Surrogate-model predictions for materials that may not exist:

compound & symmetry & functional & result \\
\hline
CeCr$_2$IO$_8$(130) surface & Cmmm, #65 & ML-RPBE & N adsorption energy (RPBE) 1.29 eV \\
Li10Hf2Nb3Al3 & P31c & ML-DFT-r2SCAN & plasma frequency ω$_p$ 2.58 eV \\